Estimates, from a fitted model

Columns: ML-estimated static dielectric constant; ML-estimated average volume per atom [Å³]
PrSClO<sub>4</sub> 9, 15.28
Y<sub>12</sub>TiO<sub>20</sub> 15, 14.27
Sr<sub>2</sub>NdNbO<sub>6</sub> 31, 14.60
CsClO<sub>2</sub> 5.7, 22.3
Ba<sub>2</sub>TaLaO<sub>6</sub> 40, 16.06
MnBiPS<sub>5</sub> 19, 22.8
Mn<sub>3</sub>V<sub>4</sub>Cr<sub>3</sub>O<sub>22</sub> 9, 13.22
KBiWSO8 25, 14.27
Nb2Zn4S9 12, 21.7
TaCo<sub>2</sub>BiO<sub>6</sub> 31, 12.02
YbY3B2S9 13, 20.2
TiCoCl<sub>2</sub>O<sub>4</sub> 7.9, 16.11
BaClBr 8, 31.3
Cs<sub>6</sub>Eu<sub>3</sub>TmO<sub>9</sub> 14, 21.9
Fe2Ge3O8 10, 10.81
Li<sub>2</sub>O<sub>12</sub>SrV<sub>4</sub> 9, 13.43
Na<sub>1.72</sub>Ag<sub>0.28</sub>MoO<sub>4</sub> 7.4, 14.48
Cu2LaTaS6 16, 20.6
Mg0.69Zn0.31O (Fm-3m) 12, 9.52
CaTi<sub>0.38</sub>Hf<sub>0.62</sub>O<sub>3</sub> 59, 12.12
BiCl<sub>2.97</sub>F<sub>0.03</sub> 20, 26.8
BaGa<sub>2</sub>Se<sub>8</sub>Si<sub>2</sub> (No. 14) 10, 26.7
Sr<sub>2</sub>ZnIr<sub>2</sub>O<sub>7</sub> 16, 12.66
BaSn(TeO<sub>3</sub>)<sub>3</sub> 16, 16.54